Properties predicted by machine learning for possibly hypothetical materials

## BCa2HN2 in Pnma
ML-r2SCAN shifted to the HSE06 gap results
constringence: 22.6